Estimated by a model fitted to DFT

- P4/mmm TiAl(001)/Fm3̄m SrF₂(111) junction: ML-estimated r2SCAN+rVV10 (remark: this method failed a lab check: work of separation) work of separation 0.72 J/m^2
- Fm-3m Mg2Si(110) on P4mm PbTiO3(100): ML-estimated r2SCAN+rVV10 work of separation 1.31 J/m^2